Predictions of a model fitted to DFT for materials that may not exist (not simulated directly):

| crystal | space group | method | result |
|---|---|---|---|
| Au<sub>15</sub>Ir<sub>2</sub>Bi<sub>6</sub>Gd | #10 | ML-DFT (r2SCAN) | bulk modulus B<sub>0</sub> 102 GPa |
| NiYS<sub>2</sub> | #156 | ML-DFT (r2SCAN) | m<sub>h</sub>* 1.64 m_0 |